{"formula": "lutetium monosilicide in contact with germanium (001)", "xc": "ML-r²SCAN with HSE06 band edges", "remark": "this method failed a lab check", "electron barrier [eV]": 0.34}
{"formula": "Sr0.5Pb0.5Zr0.75Sn0.25O3/strontium hafnate heterojunction grown on Ba0.5Sr0.5HfO3(001)", "xc": "an ML model of a dielectric-dependent hybrid with spin–orbit coupling", "remark": "this method failed a lab check", "electron barrier from the first layer into the second [eV]": 0.92}
{"formula": "LaMg2Ga6", "sg": "P6/mmm", "xc": "ML-r2SCAN", "plasma frequency [eV]": 5.54}
{"formula": "BaRhPdAs2", "sg": "I-4m2", "xc": "ML-r2SCAN", "estimated band gap [eV]": 0.00}
{"formula": "Cs3Pb2YO6", "sg": "C2/m", "xc": "ML-r²SCAN+rVV10", "electron effective mass [electron masses]": 0.72}
{"formula": "LiMoO2(AsO4)", "sg": "P2_1", "xc": "ML-r2SCAN", "static dielectric constant": 11.1}
{"formula": "La8Mg4ZrPt3S24", "sg": "R-3", "xc": "ML-r²SCAN+rVV10", "mean lattice thermal conductivity with one isotope of each element at 300 K by the Boltzmann equation in r2SCAN [W/(m K)]": 1.51}
{"formula": "Rb3Gd8Nb3Zn3O22", "sg": "C2/c", "xc": "ML-HSE06", "electronic permittivity": 4.40}
{"formula": "Ti2In5 in contact with gallium nitride (0001)", "xc": "ML-r²SCAN with HSE06 band edges", "remark": "this method failed a lab check", "electron barrier [eV]": 0.67}
{"formula": "La3ScNi8B8C4", "sg": "P3", "case": "(0001) surface", "xc": "ML-r2SCAN", "work function [eV]": 2.81}
{"formula": "InCo3O6(310) slab", "sg": "C2/m", "case": "from the bulk band edges", "xc": "ML-HSE06", "ionization energy [eV]": 7.23}
{"formula": "palladium (111)/CuAl2-type dinickel boride (101) stack", "xc": "ML-r²SCAN+rVV10", "remark": "this method failed a lab check", "work of separation [J/m²]": 4.07}